## amorphous La54Si29Ta14Sc3 oxide
ML-r2SCAN results
remark: a learned potential made the glass
formation energy: -3.42 eV/atom

## non-crystalline Si0.64Al0.32La0.04O1.416N0.27
ML-r2SCAN results
remark: a learned potential made the glass
formation energy: -2.66 eV/atom

## non-crystalline As41Te59 (at.%)
ML-r2SCAN+D3 results
remark: a learned potential made the glass
formation energy: 0.12 eV/atom

## non-crystalline Ge24As10Se66 (at.%)
ML-r2SCAN+D3 results
remark: a learned potential made the glass
formation energy: -0.13 eV/atom